{"formula": "melt-quenched amorphous Ga23Si5S65Te7", "xc": "an ML model of a learned potential", "density [g/cm³]": 2.95}
{"formula": "amorphous Si61La16Mg13Ti10 oxide", "xc": "an ML model of a learned potential", "density [g/cm³]": 3.15}
{"formula": "melt-quenched amorphous Si13Ga34Te46Se7", "xc": "an ML model of a learned potential", "density [g/cm³]": 4.68}
{"formula": "melt-quenched amorphous As27Ga18Te20Se35", "xc": "an ML model of a learned potential", "density [g/cm³]": 4.81}
{"formula": "melt-quenched amorphous Sb17As18Ge13S25Te27", "xc": "an ML model of a learned potential", "density [g/cm³]": 4.68}
{"formula": "amorphous Pr44Al35La21 oxynitride with 22% N", "xc": "an ML model of a learned potential", "density [g/cm³]": 5.26}
{"formula": "melt-quenched amorphous Si0.59Y0.29Ta0.12O0.978N0.625", "xc": "an ML model of a learned potential", "density [g/cm³]": 4.33}
{"formula": "amorphous Ge17Al14S47Se22", "xc": "an ML model of a learned potential", "density [g/cm³]": 2.89}
{"formula": "melt-quenched amorphous Ge19Se58S23", "xc": "an ML model of a learned potential", "density [g/cm³]": 3.50}
{"formula": "amorphous Te56Sc28Al16 oxide", "xc": "an ML model of a learned potential", "density [g/cm³]": 4.26}
{"formula": "melt-quenched amorphous Si0.86Y0.13Mg0.01O1.261N0.443", "xc": "an ML model of a learned potential", "density [g/cm³]": 2.87}
{"formula": "melt-quenched amorphous As30Sb18Si9Se43", "xc": "an ML model of a learned potential", "density [g/cm³]": 4.44}
{"formula": "amorphous Ge49Ga14S37", "xc": "an ML model of a learned potential", "density [g/cm³]": 4.01}
{"formula": "melt-quenched amorphous Si0.56Mg0.44O1.174N0.258", "xc": "an ML model of a learned potential", "density [g/cm³]": 2.69}
{"formula": "melt-quenched amorphous Y0.56Si0.37Ta0.07O1.068N0.458", "xc": "an ML model of a learned potential", "density [g/cm³]": 4.73}
{"formula": "melt-quenched amorphous Ga5Ge6Te89", "xc": "an ML model of a learned potential", "density [g/cm³]": 5.64}